Machine-learning estimates for possibly hypothetical materials

At the ML-r2SCAN+rVV10 with HSE06 band edges level, Pd(111) on GeO2(101) (rutile structure) shows an n-type Schottky barrier of 1.00 eV. At the ML model of a learned potential level, amorphous As41Si8Se51 shows a specific mass of 3.97 g cm⁻³. At the ML-r2SCAN+rVV10 with HSE06 band edges level, Cmcm ScGe2(010) on P63mc CdS(11-20) (remark: this method failed a lab check) shows an n-type Schottky barrier of 0.00 eV. At the ML-r2SCAN+rVV10 with HSE06 band edges level, monolayer PtS2 on As(0001) (remark: this method failed a lab check) shows an n-type Schottky barrier of 0.43 eV. At the ML-RPBE level, YAsTe (100) (P2<sub>1</sub>3, #198) shows a H adsorption energy (RPBE) of 0.43 eV. At the ML-HSE06 level, Sr<sub>2</sub>Sc<sub>2</sub>Si<sub>2</sub>O (I4/mmm, #139) shows a predicted band gap E<sub>g</sub> of 0.00 eV. According to ML-r2SCAN+D4, B<sub>6</sub>(PtH<sub>2</sub>)<sub>2</sub>As<sub>5</sub> (001) (C2/m, #12) has a workfunction of 4.84 eV. According to ML-r2SCAN, a PtRh/a-SiO<sub>2</sub> stack (remark: a learned potential made the glass) has an unrelaxed W<sub>sep</sub> of 0.48 J m⁻². According to ML-r2SCAN, Ca<sub>2</sub>Pd<sub>6</sub>Ge (P-3m1, #164) has a predicted band gap E<sub>g</sub> of 0.00 eV. At the ML-r2SCAN level, Tb<sub>2</sub>Al<sub>3</sub>Ge<sub>4</sub> (Cmce, #64) shows an enthalpy of formation of -0.47 eV atom⁻¹. According to ML-r2SCAN+rVV10, NiS (02-21) deposited on V (110) (remark: this method failed a lab check) has an interface separation energy of 4.10 J m⁻². At the ML-PBEsol level, Fe<sub>2</sub>AlS<sub>4</sub> (Fd-3m, #227) shows a B<sub>0</sub> of 112 GPa.